| Formula | Method | Remark | Result |
|---|---|---|---|
| GaSb–InxAl1−xP (x = 0.875) heterointerface on a (001) InAs substrate | ML-HSE06 with spin–orbit coupling | this method failed a lab check | conduction band offset E_c(In0.875Al0.125P) − E_c(GaSb) -0.3 eV |
| InxGa1−xP (x = 0.75)–MgS1−xTex (x = 0.125) heterointerface on a (110) GaAs0.7P0.3 substrate | ML-HSE06 with spin–orbit coupling | this method failed a lab check | conduction band offset E_c(MgS0.875Te0.125) − E_c(In0.75Ga0.25P) 0.5 eV |
| GaSb/In0.8125Ga0.1875As0.375Sb0.625 on GaSb(001) | ML-HSE06 with spin–orbit coupling | this method failed a lab check | conduction band offset E_c(In0.8125Ga0.1875As0.375Sb0.625) − E_c(GaSb) -0.5 eV |
| Zn0.4375Cd0.5625S0.5625Te0.4375–CdS heterointerface on a (110) InP substrate | ML-HSE06 with spin–orbit coupling | this method failed a lab check | conduction band offset E_c(CdS) − E_c(Zn0.4375Cd0.5625S0.5625Te0.4375) -0.4 eV |
| CdS0.875Se0.125/In0.375Al0.3125Ga0.3125As on InP(110) | ML-HSE06 with spin–orbit coupling | this method failed a lab check | conduction band offset E_c(In0.375Al0.3125Ga0.3125As) − E_c(CdS0.875Se0.125) 0.3 eV |
| In0.5Al0.25Ga0.25As–AlxGa1−xSb (x = 0.8125) heterointerface on a (001) Zn0.375Cd0.625Se substrate | ML-HSE06 with spin–orbit coupling | this method failed a lab check | conduction band offset E_c(Al0.8125Ga0.1875Sb) − E_c(In0.5Al0.25Ga0.25As) 0.7 eV |
| In0.3125Ga0.6875As0.75P0.25–AlxGa1−xAs (x = 0.25) heterointerface on a (001) In0.25Al0.75As substrate | ML-HSE06 with spin–orbit coupling | this method failed a lab check | conduction band offset E_c(Al0.25Ga0.75As) − E_c(In0.3125Ga0.6875As0.75P0.25) 0.3 eV |
| In0.6875Al0.1875Ga0.125As0.6875P0.3125–In0.9375Al0.0625As0.5P0.5 heterointerface on a (001) InP substrate | ML-HSE06 with spin–orbit coupling | this method failed a lab check | conduction band offset E_c(In0.9375Al0.0625As0.5P0.5) − E_c(In0.6875Al0.1875Ga0.125As0.6875P0.3125) -0.1 eV |
| GaAs–In0.375Al0.25Ga0.375As0.25P0.75 heterointerface on a (001) Si0.5Ge0.5 substrate | ML-HSE06 with spin–orbit coupling | this method failed a lab check | conduction band offset E_c(In0.375Al0.25Ga0.375As0.25P0.75) − E_c(GaAs) 0.2 eV |
| InP–In0.625Al0.25Ga0.125As0.8125P0.1875 heterointerface on a (001) AlAs0.5Sb0.5 substrate | ML-HSE06 with spin–orbit coupling | this method failed a lab check | conduction band offset E_c(In0.625Al0.25Ga0.125As0.8125P0.1875) − E_c(InP) 0.0 eV |
| In0.125Al0.5625Ga0.3125As/In0.6875Ga0.3125P on InP(001) | ML-HSE06 with spin–orbit coupling | this method failed a lab check | conduction band offset E_c(In0.6875Ga0.3125P) − E_c(In0.125Al0.5625Ga0.3125As) -0.3 eV |
| InxGa1−xP (x = 0.125)–In0.125Ga0.875As0.75P0.25 heterointerface on a (001) GaP substrate | ML-HSE06 with spin–orbit coupling | this method failed a lab check | conduction band offset E_c(In0.125Ga0.875As0.75P0.25) − E_c(In0.125Ga0.875P) -0.1 eV |
| In0.5Al0.5As0.4375P0.5625–InP heterointerface on a (110) GaSb substrate | ML-HSE06 with spin–orbit coupling | this method failed a lab check | conduction band offset E_c(InP) − E_c(In0.5Al0.5As0.4375P0.5625) -0.3 eV |
| Ge/Al0.375Ga0.625As0.75P0.25 on Si0.25Ge0.75(001) | ML-HSE06 with spin–orbit coupling | this method failed a lab check | conduction band offset E_c(Al0.375Ga0.625As0.75P0.25) − E_c(Ge) 0.1 eV |
| InAs/Zn0.125Mg0.875S0.9375Te0.0625 on InP(001) | ML-HSE06 with spin–orbit coupling | this method failed a lab check | conduction band offset E_c(Zn0.125Mg0.875S0.9375Te0.0625) − E_c(InAs) 1.3 eV |
| AlxGa1−xAs (x = 0.125)–GaAs1−xSbx (x = 0.5625) heterointerface on a (110) GaAs substrate | ML-HSE06 with spin–orbit coupling | this method failed a lab check | conduction band offset E_c(GaAs0.4375Sb0.5625) − E_c(Al0.125Ga0.875As) 0.0 eV |
| Zn0.75Mg0.25S0.0625Te0.9375–InxGa1−xSb (x = 0.3125) heterointerface on a (001) GaAs substrate | ML-HSE06 with spin–orbit coupling | this method failed a lab check | conduction band offset E_c(In0.3125Ga0.6875Sb) − E_c(Zn0.75Mg0.25S0.0625Te0.9375) -0.5 eV |
| Al0.5625Ga0.4375As0.1875Sb0.8125–InxGa1−xSb (x = 0.0625) heterointerface on a (001) In0.625Al0.375As substrate | ML-HSE06 with spin–orbit coupling | this method failed a lab check | conduction band offset E_c(In0.0625Ga0.9375Sb) − E_c(Al0.5625Ga0.4375As0.1875Sb0.8125) -0.2 eV |
| In0.375Ga0.625As/GaAs0.5625Sb0.4375 on AlAs(001) | ML-HSE06 with spin–orbit coupling | this method failed a lab check | conduction band offset E_c(GaAs0.5625Sb0.4375) − E_c(In0.375Ga0.625As) 0.5 eV |
| Si0.125Ge0.8125Sn0.0625/Sn on Ge(001) | ML-HSE06 with spin–orbit coupling | this method failed a lab check | conduction band offset E_c(Sn) − E_c(Si0.125Ge0.8125Sn0.0625) 0.0 eV |
| Si1−xGex (x = 0.875)–Ge heterointerface on a (001) GaAs substrate | ML-HSE06 with spin–orbit coupling | this method failed a lab check | conduction band offset E_c(Ge) − E_c(Si0.125Ge0.875) 0.0 eV |
| AlxGa1−xAs (x = 0.1875)–In0.1875Al0.75Ga0.0625As0.6875Sb0.3125 heterointerface on a (001) InP substrate | ML-HSE06 with spin–orbit coupling | this method failed a lab check | conduction band offset E_c(In0.1875Al0.75Ga0.0625As0.6875Sb0.3125) − E_c(Al0.1875Ga0.8125As) 0.6 eV |
| GaAs0.75P0.1875Sb0.0625/AlAs0.3125P0.6875 on AlAs0.4375P0.5625(110) | ML-HSE06 with spin–orbit coupling | this method failed a lab check | conduction band offset E_c(AlAs0.3125P0.6875) − E_c(GaAs0.75P0.1875Sb0.0625) -0.4 eV |
| Si1−xGex (x = 0.3125)–Al0.75Ga0.25As0.6875P0.3125 heterointerface on a (110) Ge substrate | ML-HSE06 with spin–orbit coupling | this method failed a lab check | conduction band offset E_c(Al0.75Ga0.25As0.6875P0.3125) − E_c(Si0.6875Ge0.3125) 0.3 eV |
| Zn0.875Mg0.125Se0.6875Te0.3125–InxGa1−xAs (x = 0.3125) heterointerface on a (001) In0.25Al0.75As substrate | ML-HSE06 with spin–orbit coupling | this method failed a lab check | conduction band offset E_c(In0.3125Ga0.6875As) − E_c(Zn0.875Mg0.125Se0.6875Te0.3125) -0.6 eV |
| InxAl1−xP (x = 0.8125)–In0.1875Al0.6875Ga0.125As heterointerface on a (001) InAs substrate | ML-HSE06 with spin–orbit coupling | this method failed a lab check | conduction band offset E_c(In0.1875Al0.6875Ga0.125As) − E_c(In0.8125Al0.1875P) 0.2 eV |
| In0.875Al0.125As0.8125Sb0.1875/AlSb on Al0.6875Ga0.3125Sb(001) | ML-HSE06 with spin–orbit coupling | this method failed a lab check | conduction band offset E_c(AlSb) − E_c(In0.875Al0.125As0.8125Sb0.1875) 1.3 eV |
| Zn0.5Cd0.5S0.375Se0.625/AlSb on AlAs0.4375Sb0.5625(001) | ML-HSE06 with spin–orbit coupling | this method failed a lab check | conduction band offset E_c(AlSb) − E_c(Zn0.5Cd0.5S0.375Se0.625) 0.8 eV |
| InAs1−xSbx (x = 0.0625)–AlxGa1−xSb (x = 0.75) heterointerface on a (001) In0.75Al0.25As substrate | ML-HSE06 with spin–orbit coupling | this method failed a lab check | conduction band offset E_c(Al0.75Ga0.25Sb) − E_c(InAs0.9375Sb0.0625) 1.2 eV |
| MgSe–InxGa1−xAs (x = 0.625) heterointerface on a (001) GaSb substrate | ML-HSE06 with spin–orbit coupling | this method failed a lab check | conduction band offset E_c(In0.625Ga0.375As) − E_c(MgSe) -1.3 eV |
| GaAs–GaAs1−xSbx (x = 0.6875) heterointerface on a (001) InAs substrate | ML-HSE06 with spin–orbit coupling | this method failed a lab check | conduction band offset E_c(GaAs0.3125Sb0.6875) − E_c(GaAs) 0.4 eV |
| InxAl1−xP (x = 0.875)–AlxGa1−xAs (x = 0.75) heterointerface on a (001) Al0.9375Ga0.0625As substrate | ML-HSE06 with spin–orbit coupling | this method failed a lab check | conduction band offset E_c(Al0.75Ga0.25As) − E_c(In0.875Al0.125P) 0.3 eV |